Crystal & Space group & Theory & Optical reflectivity R at 550 nm [%] \\
\hline
La2Tl7Zn2In2Rh3 & Cm & ML-r²SCAN & 58.1 \\
CaPdAl9 & P63/mmc & ML-r²SCAN & 70.7 \\
LaCr2Al20 & Fd-3m & ML-r²SCAN & 69.7 \\
MgIrGa & Pnma & ML-r²SCAN & 56.9 \\
Li3Bi4O12 & F-43c & ML-r²SCAN & 14.8 \\
Ga3SiGe & Pm & ML-r²SCAN & 54.6 \\
Ba4La3YTe8 & R-3m & ML-r2SCAN+rVV10 & 12.8 \\
La$_3$Y$_5$CoSnB$_4$ & Pmm2, no. 25 & ML-r²SCAN & 49.3 \\
RuPd$_2$Cu$_5$ & I4/mmm, no. 139 & ML-r²SCAN & 64.1 \\
HfNbAlO & R-3m, no. 166 & ML-r²SCAN & 54.4 \\
Mg$_3$Pt$_2$Ga & P4/mmm, no. 123 & ML-r²SCAN & 77.6 \\
SrY$_5$Ag$_4$ & P4/mmm, no. 123 & ML-r²SCAN & 47.8 \\